# Output of a DFT surrogate for real and hypothetical materials (not simulated directly)

Compound  Theory  Remark  Density [g/cm³]
amorphous Al51Ti33Bi16 oxide  ML-r²SCAN+rVV10  a learned potential made the glass  4.62
amorphous Nb52Bi34Ti14 oxide  ML-r²SCAN+rVV10  a learned potential made the glass  5.88
amorphous GaSiSbTe (atomic ratio Ga:Si:Sb:Te = 16:10:37:37)  ML-r²SCAN+rVV10  a learned potential made the glass  5.47
amorphous Sn63Hf21Al9W7 oxide  ML-r²SCAN+rVV10  a learned potential made the glass  6.98
amorphous BiTaMo (atomic ratio Bi:Ta:Mo = 59:36:5)  ML-r²SCAN  a learned potential made the glass  11.03
amorphous Y63Al37 oxide  ML-r²SCAN+rVV10  a learned potential made the glass  4.51
amorphous Fe53B28Ta19  ML-r²SCAN  a learned potential made the glass  10.04
amorphous Zr68Sr27Ba5 oxide  ML-r²SCAN+rVV10  a learned potential made the glass  5.09
amorphous Cr45Hf28Zn18Y9 oxide  ML-r²SCAN+rVV10  a learned potential made the glass  6.09
amorphous Si<sub>15</sub>Mg<sub>13</sub>Al<sub>8.1</sub>Ca<sub>4.5</sub>O<sub>59.5</sub>  ML-r²SCAN+rVV10  a learned potential made the glass  2.81
amorphous GeSiTeSe (atomic ratio Ge:Si:Te:Se = 6:14:53:27)  ML-r²SCAN+rVV10  a learned potential made the glass  4.69
amorphous PbP (atomic ratio Pb:P = 65:35)  ML-r²SCAN  a learned potential made the glass  7.71
amorphous Si<sub>19.8</sub>B<sub>12.4</sub>Zr<sub>3.2</sub>O<sub>64.6</sub>  ML-r²SCAN+rVV10  a learned potential made the glass  2.35
amorphous B<sub>25.6</sub>Sn<sub>12</sub>O<sub>62.4</sub>  ML-r²SCAN+rVV10  a learned potential made the glass  3.69
amorphous Hf–Zr–Si–O–N (29.7 at.% Hf, 3.2 at.% Zr, 2.9 at.% Si, 49.4 at.% O and 14.8 at.% N)  ML-r²SCAN+rVV10  a learned potential made the glass  8.91
amorphous Al48Si30Cu22 oxide  ML-r²SCAN+rVV10  a learned potential made the glass  3.20
amorphous CuSiP (atomic ratio Cu:Si:P = 75:13:12)  ML-r²SCAN  a learned potential made the glass  7.40
amorphous Zn<sub>24.7</sub>In<sub>13.9</sub>Al<sub>6.3</sub>O<sub>55.1</sub>  ML-r²SCAN+rVV10  a learned potential made the glass  5.70
amorphous Zn70Ga14Sn9In7 oxide  ML-r²SCAN+rVV10  a learned potential made the glass  5.78
amorphous Zr<sub>20.5</sub>Ti<sub>8.2</sub>Al<sub>5.5</sub>O<sub>65.8</sub>  ML-r²SCAN+rVV10  a learned potential made the glass  4.85
amorphous Si43P41Y16 oxynitride with 39% N  ML-r²SCAN+rVV10  a learned potential made the glass  3.19
amorphous Zr<sub>25.7</sub>Hf<sub>6</sub>Si<sub>1.7</sub>O<sub>66.7</sub>  ML-r²SCAN+rVV10  a learned potential made the glass  6.10
amorphous Ba<sub>19.5</sub>La<sub>15.3</sub>Zr<sub>7.6</sub>O<sub>57.6</sub>  ML-r²SCAN+rVV10  a learned potential made the glass  5.63
amorphous In<sub>17.4</sub>Ge<sub>12.7</sub>Si<sub>6.2</sub>O<sub>63.8</sub>  ML-r²SCAN+rVV10  a learned potential made the glass  5.21